Machine-learning estimates, not calculations

We ran ML-r2SCAN+rVV10 on the interface between Ir(111) and WSi2(001) (remark: this method has passed no lab check, and failed one on pairs that react) and found that its work of separation is 4.69 J/m^2.
When P6/mmm ZrB2(0001)/I4/mcm Hf2Si(211) is calculated with ML-r2SCAN+rVV10, the work of separation is 5.02 J/m^2.
When Im-3m K(110)/Pm-3m Ba3SnO(110) is calculated with ML-r2SCAN+rVV10, the work of separation is 0.42 J/m^2.
We ran ML-r2SCAN+rVV10 on the interface between Sb(0001) and LiTaO3(11−20) (remark: this method failed a lab check: a work of adhesion's change between two substrates) and found that its work of separation is 0.34 J/m^2.
When Fm-3m Ag(110)/I-42m Cu2HgSiTe4(110) is calculated with ML-r2SCAN+rVV10 (remark: this method failed a lab check: work of separation), the work of separation is 1.24 J/m^2.
When Pnma TiB(101) on I4/mmm WSi2(101) is calculated with ML-r2SCAN+rVV10, the work of separation is 3.88 J/m^2.
When Ir(111) on B-ended ScB2(0001) (aluminium diboride structure) is calculated with ML-r2SCAN+rVV10 (remark: this method has passed no lab check, and failed one on pairs that react), the work of separation is 5.22 J/m^2.
We ran ML-r2SCAN+rVV10 on P6/mmm TiB2(10-12)/I4/m Ba2CaWO6(110) (remark: this method failed a lab check: work of separation) and found that its work of separation is 2.42 J/m^2.
We ran ML-r2SCAN+rVV10 on Cmcm Fe3Al2Si4(010)/Pm-3m RuAl(100) and found that its work of separation is 6.4 J/m^2.
We ran ML-r2SCAN+rVV10 on Pnma Co2Si(001) on P63/mmc AuSn(0001) and found that its work of separation is 2.83 J/m^2.
We ran ML-r2SCAN+rVV10 on R-3m Sr2NBr(10-14)/I4/mmm Th2N2Te(103) and found that its work of separation is 1.09 J/m^2.
We ran ML-r2SCAN+rVV10 on I4/mmm VNi3(001)/Pm-3m TbZn(110) and found that its work of separation is 3.63 J/m^2.
When Cmce Ga(001)/Fm-3m CoSi2(111) is calculated with ML-r2SCAN+rVV10, the work of separation is 2.02 J/m^2.
When Fm-3m KBr(110)/R-3 CaSnO3(10-14) is calculated with ML-r2SCAN+rVV10, the work of separation is 0.57 J/m^2.
When Fm-3m Rb2Se(111)/P4/nmm CaHI(001) is calculated with ML-r2SCAN+rVV10, the work of separation is 0.16 J/m^2.
We ran ML-r2SCAN+rVV10 on P-62m Pt2Ge(10-10)/I-42d SiO2(110) (remark: this method failed a lab check: work of separation) and found that its work of separation is 1.51 J/m^2.
When Fd-3m C(110)/P-421m BaSe3(001) is calculated with ML-r2SCAN+rVV10, the work of separation is 1.13 J/m^2.
We ran ML-r2SCAN+rVV10 on the interface between Pb(111) and Zr-terminated SrZrO3(101) (remark: this method failed a lab check: a work of adhesion's change between two substrates) and found that its work of separation is 0.6 J/m^2.
When F-43m CdTe(111)B/R-3 CaMgC2O6(10-14) is calculated with ML-r2SCAN+rVV10, the work of separation is 0.41 J/m^2.
We ran ML-r2SCAN+rVV10 on F-43m LuNiSb(110)/P42/mnm TiO2(110) and found that its work of separation is 1.74 J/m^2.
When Pmmn RuB2(001)/Pbcn FeAl3Si2(110) is calculated with ML-r2SCAN+rVV10, the work of separation is 3.67 J/m^2.
We ran ML-r2SCAN+rVV10 on Fm-3m Pd(100)/Fd-3m TiW(100) [bcc (100)] and found that its work of separation is 5.22 J/m^2.
We ran ML-r2SCAN+rVV10 on I-42m Cu2CdSnTe4(101)/I4/mmm Bi2O2Te(101) and found that its work of separation is 0.47 J/m^2.
When R-3m Bi2Se3(0001) on R-3m CdCN2(01-12) is calculated with ML-r2SCAN+rVV10, the work of separation is 0.37 J/m^2.